Estimates from a network trained on simulations for possibly hypothetical materials (not calculations):

copper molybdenum oxide (Cu₂MoO₄) [P1̄], (011) surface
functional: an ML model of the study of adsorption in HSE06 (starting from r2SCAN's structures)
E_ads(O) from HSE06: 2.56 eV

calcium lanthanum arsenide (CaLa₃As₄) [Pm3̄m], (110) surface
functional: ML-r2SCAN+rVV10
surface energy γ: 0.87 J/m²